ML estimates (not simulated directly):

With ML-r²SCAN+rVV10 with HSE06 band edges, we obtain for a Ru (10-11)/CaI2 (0001) stack (remark: this method failed a lab check) an n-type Schottky barrier height of 1.2 eV. With ML-r²SCAN+rVV10 with HSE06 band edges, we obtain for an Au (100)/Cu3NbS4 (100) stack (remark: this method failed a lab check) an n-type Schottky barrier height of 1.1 eV. With ML-r²SCAN+rVV10 with HSE06 band edges, we obtain for Pmmn Ag3Sn(021) on I4/mcm SrS2(001) (remark: this method failed a lab check) an n-type Schottky barrier height of 1.6 eV. Calculations on a RuB2 (110)/Ca2SiO4 (100) stack with ML-r²SCAN+rVV10 with HSE06 band edges (remark: this method failed a lab check) yield an n-type Schottky barrier height of 2.9 eV. With ML-r²SCAN+rVV10 with HSE06 band edges, we obtain for a PdCoO2 (01-12)/cubic GeTe (111) stack (remark: this method failed a lab check) an n-type Schottky barrier height of 0.4 eV. With ML-r²SCAN+rVV10 with HSE06 band edges, we obtain for a Zr (0001)/Bi2Te3 (0001) stack (remark: this method failed a lab check) an n-type Schottky barrier height of -0.6 eV. Calculations on a Ti3SiC2 (0001)/Ge4As2Te7 (0001) stack with ML-r²SCAN+rVV10 with HSE06 band edges (remark: this method failed a lab check) yield an n-type Schottky barrier height of -0.1 eV. Calculations on a LiTl (111)/Bi2SiO5 (100) stack with ML-r²SCAN+rVV10 with HSE06 band edges (remark: this method failed a lab check) yield an n-type Schottky barrier height of 0.8 eV. Calculations on a TaAs (001)/AlGaN2 (010) [wurtzite (10-10)] stack with ML-r²SCAN+rVV10 with HSE06 band edges (remark: this method failed a lab check) yield an n-type Schottky barrier height of 1.8 eV. Calculations on an Ag3Sn (001)/Hf2N2S (01-11) stack with ML-r²SCAN+rVV10 with HSE06 band edges (remark: this method failed a lab check) yield an n-type Schottky barrier height of 0.4 eV. With ML-r²SCAN+rVV10 with HSE06 band edges, we obtain for Fd-3m HfMo2(110) on P21/c ZrO2(11-1) (remark: this method failed a lab check) an n-type Schottky barrier height of 1.0 eV. With ML-r²SCAN+rVV10 with HSE06 band edges, we obtain for a cubic TaN (100)/PdSe (100) stack (remark: this method failed a lab check) an n-type Schottky barrier height of 0.3 eV. Calculations on Fm-3m TiN(100) on P-31m CaSb2O6(10-12), fit 3 with ML-r²SCAN+rVV10 with HSE06 band edges (remark: this method failed a lab check) yield an n-type Schottky barrier height of 0.5 eV. With ML-r²SCAN+rVV10 with HSE06 band edges, we obtain for a VRh3 (100)/Cu2ZnSiTe4 (001) stack (remark: this method failed a lab check) an n-type Schottky barrier height of 0.6 eV. With ML-r²SCAN+rVV10 with HSE06 band edges, we obtain for I4/mcm Pt3Ge(112) on P42/nmc ZrO2(100), fit 4 (remark: this method failed a lab check) an n-type Schottky barrier height of 2.4 eV. With ML-r²SCAN+rVV10 with HSE06 band edges, we obtain for a WC (10-10)/AgAlSe2 (101) stack (remark: this method failed a lab check) an n-type Schottky barrier height of 1.1 eV.